A fitted model's guesses for possibly hypothetical materials (not simulated directly)

SiB3(110)/SiC(110) (F-43m) heterojunction
functional: ML-r2SCAN+rVV10 with HSE06 band edges
valence offset (film less substrate): 0.58 eV

PrAlO3(11-20)/Bi2Te2S(0001) heterojunction
functional: ML-r2SCAN+rVV10 with HSE06 band edges
remark: 4f levels left out
valence offset (film less substrate): -2.28 eV

ZrOS(100)/SnSb2Te4(0001) heterojunction
functional: ML-r2SCAN+rVV10 with HSE06 band edges
valence offset (film less substrate): -1.16 eV

In2S3(001)/trigonal Si3N4(10-10) heterojunction
functional: ML-r2SCAN+rVV10 with HSE06 band edges
valence offset (film less substrate): 0.08 eV

CaGa4O7(100)/AlInN2(010) [wurtzite (10-10)] heterojunction
functional: ML-r2SCAN+rVV10 with HSE06 band edges
valence offset (film less substrate): -1.24 eV

LaCrO3(100)/ThOS(001) heterojunction
functional: ML-r2SCAN+rVV10 with HSE06 band edges
valence offset (film less substrate): -0.87 eV

Zn2SnO4(100) [spinel (110)]/RbSmSe2(10-11) heterojunction
functional: ML-r2SCAN+rVV10 with HSE06 band edges
remark: 4f levels left out
valence offset (film less substrate): -1.70 eV

triclinic HfZrO4(101) [baddeleyite (-101)]/hexagonal MoS2(0001) heterojunction
functional: ML-r2SCAN+rVV10 with HSE06 band edges
valence offset (film less substrate): -1.57 eV

SrZrN2(10-14)/AlInAs2(112) [zincblende (110)] heterojunction, coincidence cell 2
functional: ML-r2SCAN+rVV10 with HSE06 band edges
valence offset (film less substrate): -0.28 eV

XeF4(100)/trigonal SiO2(10-10) heterojunction
functional: ML-r2SCAN+rVV10 with HSE06 band edges
valence offset (film less substrate): 0.99 eV

hexagonal CdS(10-10)/Si(110) heterojunction, coincidence cell 3
functional: ML-r2SCAN+rVV10 with HSE06 band edges
valence offset (film less substrate): -1.37 eV

Fm-3m CaO(100) on I4/mcm RbN3(001)
functional: ML-r2SCAN+rVV10 with HSE06 band edges
valence offset (film less substrate): 1.29 eV

P-4m2 InGaP2(100) [zincblende (110)] on Pm-3m KMgF3(110)
functional: ML-r2SCAN+rVV10 with HSE06 band edges
valence offset (film less substrate): 5.99 eV

hexagonal Si3N4(10-10)/CaCd2P2(0001) heterojunction
functional: ML-r2SCAN+rVV10 with HSE06 band edges
valence offset (film less substrate): -1.40 eV

trigonal La2O3(0001)/SrZrN2(10-14) heterojunction
functional: ML-r2SCAN+rVV10 with HSE06 band edges
valence offset (film less substrate): -2.26 eV

YCuO2(10-10)/hexagonal BN(0001) heterojunction
functional: ML-r2SCAN+rVV10 with HSE06 band edges
valence offset (film less substrate): 1.03 eV